None of the values below was calculated or measured; each is a machine-learned estimate of what the named method would yield. Some random noise has been added.

For a system consisting of the NiAl(110)/NiSi2(110) (fluorite type) interface with F at a coverage of 3/4 ML (remark: not checked against measurements), the estimated r²SCAN impurity-modified work of separation is 0.15 J/m².
With estimated r²SCAN+rVV10, the interfacial work of separation for N-terminated Ti3AlN(001) (antiperovskite type) covered first with 1.2e15 Cl atoms per square centimetre and then with Cr(110) (remark: this method has passed no lab check, and failed one on pairs that react) is 1.4 J/m².
This section concerns the interface between Ni(001) and TiO2-terminated BaTiO3(001) (cubic perovskite type) containing 12.6 atoms/nm² of B (remark: not checked against measurements), whose relaxed adhesion energy (work per area to split the interface, minimized over which surface keeps the impurity) in estimated r²SCAN is 2.33 J/m².
Within estimated r²SCAN+rVV10, the relaxed film-substrate work of separation for the Ag(001)/Ta2B(101) (CuAl2 type) interface after the addition of Al at 0.94 monolayer coverage (remark: this method has passed no lab check, and failed one on pairs that react) comes to about 2.36 J/m².
Within the estimated r²SCAN+rVV10 approximation, the relaxed separation energy per unit area for the Pd(111)-on-MoO2(-101) (tugarinovite type) interface carrying 0.85 ML of F (remark: this method has passed no lab check, and failed one on pairs that react) takes the value 1.8 J/m².
The estimated r²SCAN number for the relaxed work of separation of Ir(001) bonded to Pd2Si(0001) (Fe2P type) with a sheet density of 8.3e14 C atoms per cm² in between (remark: not checked against measurements) is 1.9 J/m².
With estimated r²SCAN, the impurity-modified work of separation for the Ni(001)/MgO(001) (rock salt type) junction incorporating 6.3 Zr atoms per square nanometre (remark: not checked against measurements) is about 1.0 J/m².
The estimated r²SCAN+rVV10 functional places the separation energy per unit area (after relaxation, impurity kept on the side that minimizes the energy) for the Cd(0001)/TiO2-terminated BaTiO3(001) (cubic perovskite type) boundary decorated with N impurities at 6.3e14 cm⁻² (remark: this method failed a lab check: a work of adhesion's change between two substrates) at 0.41 J/m².
The short answer is that the estimated r²SCAN+rVV10 relaxed separation energy per unit area for the Pd(111)/TiO2(101) (rutile structure) boundary decorated with 1/4 ML of N (remark: this method failed a lab check: a work of adhesion's change between two substrates) is 0.71 J/m².
The table lists the estimated r²SCAN+rVV10 work of adhesion (energy per area to part the interface into relaxed surfaces, leaving the impurity where the energy is lower) for the interface between Ta(110) and TiO2-terminated SrTiO3(001) (cubic perovskite type) containing 5.9e14 atoms/cm² of B (remark: this method failed a lab check: a work of adhesion's change between two substrates) as 2.8 J/m².
Estimated r²SCAN+rVV10 puts the relaxed separation work for the Ag(111)/Mo5Si3(101) (W5Si3 type) junction incorporating 9.6e14 H atoms per square centimetre (remark: this method has passed no lab check, and failed one on pairs that react) at 1.6 J/m².
System: the interface between Pd(001) and RuO2(101) (rutile type) containing C at 3/4 monolayer coverage (remark: this method has passed no lab check, and failed one on pairs that react); functional: estimated r²SCAN+rVV10; relaxed work of adhesion: about 1.9 J/m².
Question: For ZrO2(001) (baddeleyite structure) covered first with S at 2/3 monolayer coverage and then with Bi(0001) (remark: this method failed a lab check: a work of adhesion's change between two substrates), what is the relaxed work of separation in estimated r²SCAN+rVV10? Answer: 0.37 J/m².
